Learned estimates of DFT results for known or invented materials.

amorphous Ta2O5-B2O3-MgO (38.9 mol% B2O3 and 14.8 mol% MgO, balance Ta2O5)
functional: ML-r2SCAN with HSE06's shift
remark: a learned potential made the glass; this method failed a lab check
predicted Tauc gap: 4.92 eV

K3YBi2Se6 in C2/m, #12
functional: ML-HSE06 with spin-orbit coupling where it matters, averaged at 300 K, over all directions
mean hole mass in HSE06: 0.87 mₑ

Sc4CuBi3IrPt3 in Cm, #8
functional: ML-r2SCAN
phonon-limited resistivity at 300 K: 40.2 μΩ cm

Rb2SnZnO4 in I-4, #82
functional: ML-r2SCAN
mean electron effective mass: 0.38 m_e

Rb6As2PO9F3 in Cc, #9
functional: ML-r2SCAN
mean electron effective mass: 0.56 m_e

Ni(001) on SnO2(101) (rutile structure)
functional: ML-r2SCAN+rVV10
remark: this method failed a lab check
work of separation: 2.53 J/m²

Sr3Ge4P6 in Pc, #7
functional: ML-r2SCAN
bulk modulus: 50.3 GPa

Ga15Al16Ge2As31 in R3m, #160
functional: ML-HSEsol
predicted band gap: 0.81 eV

In0.125Al0.875N/In0.0625Al0.625Ga0.3125N heterojunction, (0001) orientation, at the in-plane lattice constant of AlN
functional: ML-HSE06+SOC
remark: this method failed a lab check
hole barrier from the first layer into the second: -0.11 eV

Tl2Ge2Se3 in P21/c, (111) surface
functional: ML-r2SCAN+rVV10
ionization energy: 4.54 eV

Ga2AlN3 in P-3, #147, aluminum vacancy defect (Vac_Al)
functional: ML-HSE06
remark: further charges may be stable
transition level above valence band (+1/0): 1.51 eV

RbBaNbS4 in P2_1/m, #11
functional: ML-r2SCAN+rVV10
hole mass: 1.49 m_e